Approximate values from a learned model for real and hypothetical materials

When Ca0.5Pb0.5HfO3/Ba0.5Sr0.5GeO3 on SrTiO3(001) is calculated with an ML model of a dielectric-dependent hybrid + SOC (remark: this method failed a lab check), the valence band step from Ba₀.₅Sr₀.₅GeO₃ to Ca₀.₅Pb₀.₅HfO₃ is 0.92 eV.
We ran an ML model of a learned potential on amorphous gallium yttrium oxynitride (Ga₀.₇₅Y₀.₂₅O₀.₈₄₆N₀.₄₃₆) and found that its mass density ρ_m is 4.65 g/cm^3.
When triclinic BeAl₂Ga₂Te₂Se₅ in P1̄, no. 2 is calculated with ML-r²SCAN+rVV10, the effective mass of a hole (m*_h) is 0.95 m_e.
We ran an ML model of an optimally tuned hybrid with spin-orbit coupling on orthorhombic Bi₂Se₂S in Pnma, no. 62 and found that its predicted VBM–CBM gap is 1.18 eV.
We ran ML-r²SCAN+rVV10 on a Pd(001)/BeO(112̄0) (wurtzite type) stack (remark: this method failed a lab check) and found that its ideal work of separation (W_sep) is 0.91 J/m2.
When W₀.₃₅B₀.₃₁Fe₀.₂₂Nb₀.₁₂ metallic glass is calculated with ML-r2SCAN (remark: a learned potential made the glass), the formation energy is 0.02 eV/atom.
We ran ML-r2SCAN on Hf2N2Te in P63/mmc and found that its modulus of elasticity in shear is 71 GPa.
We ran ML-r²SCAN+rVV10 on TaRhTe₄ in bilayer form (remark: this method failed a lab check) and found that its interfacial work of separation is 0.356 J/m2.
When the (110) surface of CaV2O6 in C2/c (from the bulk band edges) is calculated with ML-r2SCAN, the E_vac − E_VBM is 8.52 eV.
When tetragonal Y₂Al₃₆InNi₂Pd₂₁ in I4/mmm, no. 139 is calculated with ML-r2SCAN, the predicted VBM–CBM gap is 0.00 eV.
When the a-B₂Ca₂O₅/InGaP₂ interface is calculated with ML-r²SCAN with hybrid band edges (remark: a learned potential made the glass; this method failed a lab check), the conduction band offset (B₂Ca₂O₅ relative to InGaP₂) is 2.64 eV.
When tetragonal Zn₁₅Ga₂Cu₈Sn₃Au₁₂S₁₀(116) in I4̄m2, no. 119 is calculated with an ML model of the study of adsorption in HSE06 (starting from r²SCAN's structures), the hybrid-DFT (HSE06) adsorption energy for *O is 0.90 eV.